HfPd7Sb2 (I4/mmm) was studied in ML-r²SCAN, where its C13 equals 128 GPa.

SnW8 (I4/mmm) was studied in ML-r²SCAN, where its C13 equals 189 GPa.